Machine-learning estimates, not calculations

Nb6C5(11-1)/Au(100)
functional: ML-r2SCAN+rVV10
interfacial work of separation: 3.15 J/m²

Fm-3m Ir2P(110) on Fm-3m Na2Se(110)
functional: ML-r2SCAN+rVV10
remark: this method failed a lab check: work of separation
interfacial work of separation: 1.1 J/m²

ZrTe2(0001)/K2PdCl4(100)
functional: ML-r2SCAN+rVV10
remark: this method failed a lab check: work of separation
interfacial work of separation: 0.19 J/m²

Ag3AsS3(11-20)/Cu2CdGeTe4(001)
functional: ML-r2SCAN+rVV10
interfacial work of separation: 0.69 J/m²